crystal  space group  system  method  remark  result
Y2Ni2GeI2O12  #129  -  ML-r²SCAN+U  -  electron band mass 1.2 m_e
lanthanum arsenide (LaAs3)  #12  (001) surface  ML-r2SCAN  -  work function Φ 3.5 eV
Mg3Be2Bi intermetallic  #123  (001) surface  ML-RPBE  -  H adsorption energy (RPBE) 0.0 eV
titanium indium oxide (Ti3InO)  #221  -  ML-r2SCAN  -  shear modulus G 61 GPa
lutetium bismuth oxide (LuBiO3)  #15  -  ML-r2SCAN  -  estimated VBM–CBM gap 3.3 eV
Mg2ZnSeS2  #36  interstitial H (H_i), Δμ at the growth limit of lowest defect ΔH_f  ML-r²SCAN with HSE06 band edges  further charges may be stable  midgap formation energy 1.9 eV
PdNi4Zn5 intermetallic  #123  -  ML-r2SCAN  -  unscreened plasma frequency 5.9 eV
SrLu2Se4  Pnma  Lu vacancy  ML-r²SCAN with HSE06 band edges  further charges may be stable  (0/+1) level relative to the valence band maximum 0.4 eV
antimony (Sb)  #166  dilute-limit Sn incorporation  ML-r²SCAN+rVV10  -  enthalpy of dissolution of the solute from its elemental form 0.1 eV
Mg4NiZn3  P4/mmm  (111) surface  ML-PBEsol  -  work function Φ 3.9 eV
Cu6GaO8Cl  #225  neutral missing O atom (v_O), O-rich growth conditions  ML-r2SCAN  -  E_f 2.0 eV
Cs2SbBSe4  #1  -  ML-r2SCAN  -  r2SCAN-calculated ε_inf 4.4
Na2O-SiO2-TiO2 glass (molar ratio 25:45:30)  -  -  ML-r²SCAN+rVV10  a learned potential made the glass  mass per unit volume 2.7 g/cc
Ta2FePtSn2 intermetallic  #122  Al replacing Sn (Al_Sn)  ML-DD-RSH-CAM  further charges may be stable  (-1/0) level relative to the valence band maximum 0.1 eV
Ba2YGeS5  #36  -  ML-r²SCAN+rVV10  -  shear modulus G 25 GPa
strontium magnesium titanium nitride (SrMg3TiN4)  #88  Al replacing Ti (Al_Ti)  ML-HSE06  further charges may be stable  (-1/0) level relative to the valence band maximum 0.5 eV